Estimated by a model fitted to DFT

TaNi2 (001) covered by Os (10-10) | surrogate r²SCAN+rVV10 | work of separation: 5.4 J m⁻²
P6422 TaSi2(10-10) on Fddd Ag2SO4(011) | surrogate r²SCAN+rVV10 (remark: this method failed a lab check: work of separation) | work of separation: 2 J m⁻²
R-3m Sr3V2O8(0001) on P-3m1 SnS2(0001) | surrogate r²SCAN+rVV10 | work of separation: 0.3 J m⁻²
BaAg5 (11-21) covered by LuIr2 (100) | surrogate r²SCAN+rVV10 | work of separation: 2.6 J m⁻²
Ti2O3 (11-20) covered by NdSb (100) | surrogate r²SCAN+rVV10 | work of separation: 1.3 J m⁻²
Ag (001) on top of N-terminated antiperovskite-structured Ti3AlN (001) | surrogate r²SCAN+rVV10 (remark: this method has passed no lab check, and failed one on pairs that react) | work of separation: 1.9 J m⁻²
AgCl (100) covered by MgTe (11-20) | surrogate r²SCAN+rVV10 | work of separation: 0.6 J m⁻²
P-3m1 HfTe2(0001) on Im-3m Fe(110) | surrogate r²SCAN+rVV10 | work of separation: 1.2 J m⁻²
Lu2Ti2O7 (110) covered by TiCoSb (110) | surrogate r²SCAN+rVV10 | work of separation: 1.2 J m⁻²
Rh (100) covered by Ta (110) | surrogate r²SCAN+rVV10 | work of separation: 6.6 J m⁻²
BaSe3 (001) covered by Cu (100) | surrogate r²SCAN+rVV10 (remark: this method failed a lab check: work of separation) | work of separation: 2.1 J m⁻²
Pm-3m ZrRu(100) on P4/nmm LaSF(001) | surrogate r²SCAN+rVV10 (remark: this method failed a lab check: work of separation) | work of separation: 2.1 J m⁻²
P6422 TaSi2(10-11) on P4/mmm FePd(101) | surrogate r²SCAN+rVV10 | work of separation: 3.6 J m⁻²
Sb2TeSe2 (0001) covered by α-W (110) | surrogate r²SCAN+rVV10 (remark: this method failed a lab check: work of separation) | work of separation: 2.3 J m⁻²
Fm-3m Rh(100) on Imma Zn2SnO4(001) [spinel (100)] | surrogate r²SCAN+rVV10 (remark: this method failed a lab check: work of separation) | work of separation: 2.2 J m⁻²
Ba3V2O8 (0001) covered by Al (111) | surrogate r²SCAN+rVV10 (remark: this method failed a lab check: work of separation) | work of separation: 0.3 J m⁻²
Sr2GeSe4 (010) covered by Nb3Pt (110) | surrogate r²SCAN+rVV10 (remark: this method failed a lab check: work of separation) | work of separation: 2.1 J m⁻²
Pm-3m SrTiO3(110) on Fd-3m Si(110) | surrogate r²SCAN+rVV10 | work of separation: 1.8 J m⁻²
TiAl (101) on top of δ-MoN-structured MoN (10−10) | surrogate r²SCAN+rVV10 (remark: this method has passed no lab check, and failed one on pairs that react) | work of separation: 3.4 J m⁻²
NbTe4 (111) covered by ZrMo2 (111) | surrogate r²SCAN+rVV10 | work of separation: 3.2 J m⁻²
ScB2 (11-20) covered by Ti5Se4 (110) | surrogate r²SCAN+rVV10 | work of separation: 1.9 J m⁻²
P42/mnm RuO2(101) on P63/mmc Mo2GaC(0001) | surrogate r²SCAN+rVV10 | work of separation: 4.5 J m⁻²
R-3m Pt2Te3(0001) on Pm-3m HfRu(111) | surrogate r²SCAN+rVV10 | work of separation: 2.2 J m⁻²
Ni (111) covered by CuAl (10-1) | surrogate r²SCAN+rVV10 | work of separation: 3.7 J m⁻²